Estimated by a model fitted to DFT

[ML-predicted r²SCAN+rVV10] TmAu (100)/Ta3B2 (111) junction: work of separation (WoS) = 3.65 J/m2
[ML-predicted r²SCAN+rVV10] ScAs (100)/CaHCl (001) junction (remark: this method failed a lab check: work of separation): work of separation (WoS) = 0.73 J/m2
[ML-predicted r²SCAN+rVV10] ZrN (100)/YSb (100) junction: work of separation (WoS) = 1.08 J/m2
[ML-predicted r²SCAN+rVV10] Pnma LaAsTe(101) on F-43m CuI(100): work of separation (WoS) = 0.56 J/m2